Machine-learning estimates, not calculations

We ran estimated DFT (r2SCAN) on migration of the C_O–V_O pair in polar orthorhombic hafnium oxide (+2 charge state) and found that its migration barrier is 1.49 eV.
When silver on the carbon site adjacent to antisite carbon on the silicon sublattice in 3C-silicon carbide is calculated with surrogate hybrid DFT (HSE06) (remark: shallow levels aren't counted), the (1-/2-) charge transition level below the CBM is 0.36 eV.